Machine-learning estimates, not calculations

With ML-r2SCAN+rVV10, we obtain for Mn5Ge3 (10-10)/Cu6Sn5 (100) a work of separation of 1.94 J/m².
With ML-r2SCAN+rVV10, we obtain for ZrB2 (10-11)/CdTe (111)B (remark: this method failed a lab check: work of separation) a work of separation of 1.46 J/m².
Calculations on Bi2Te2Se (0001)/trigonal La2O3 (0001) with ML-r2SCAN+rVV10 yield a work of separation of 0.32 J/m².
With ML-r2SCAN+rVV10, we obtain for NbP (101)/ThRh3 (111) a work of separation of 3.75 J/m².
Calculations on Pt2Si3 (0001)/hexagonal La (0001) with ML-r2SCAN+rVV10 yield a work of separation of 3.49 J/m².
Calculations on ZrH2 (101)/CaGeN2 (001) with ML-r2SCAN+rVV10 (remark: this method failed a lab check: work of separation) yield a work of separation of 2.1 J/m².
With ML-r2SCAN+rVV10, we obtain for ScPdSb (100)/CdTe (110) a work of separation of 0.94 J/m².
Calculations on PdSi (011)/Bi2O2Te (112) with ML-r2SCAN+rVV10 (remark: this method failed a lab check: work of separation) yield a work of separation of 1.61 J/m².